Estimated by a model fitted to DFT

Calculations on fcc Al(110) grown on cubic Co2MnSi(111) with ML-r²SCAN+rVV10 yield a work of interfacial separation of 4.31 J/m².
Calculations on Ce(111) on SiO2(110) (rutile structure) with ML-r²SCAN+rVV10 (remark: this method failed a lab check: a work of adhesion's change between two substrates) yield a work of separation (WoS) of 1.9 J/m².
Calculations on spinel Co3O4(110) grown on cubic Ge(110) with ML-r²SCAN+rVV10 yield a work of interfacial separation of 2.06 J/m².
Calculations on hexagonal YB2(10-11) grown on marcasite-type NiSb2(010) with ML-r²SCAN+rVV10 yield a work of interfacial separation of 1.7 J/m².
With ML-r²SCAN+rVV10, we obtain for the La-terminated X1 oxyorthosilicate-type La2SiO5(010)/Pd(001) interface (remark: this method failed a lab check: a work of adhesion's change between two substrates) a work of separation (WoS) of 1.11 J/m².
Calculations on orthorhombic IrGe(101) grown on hexagonal TaB2(0001) with ML-r²SCAN+rVV10 yield a work of interfacial separation of 4.72 J/m².
With ML-r²SCAN+rVV10, we obtain for orthorhombic Rh2S3(100) grown on tetragonal CdSnAs2(100) a work of interfacial separation of 0.89 J/m².
Calculations on orthorhombic TiGe2(001) grown on antifluorite K2Te(111) with ML-r²SCAN+rVV10 (remark: this method failed a lab check: work of separation) yield a work of interfacial separation of 0.36 J/m².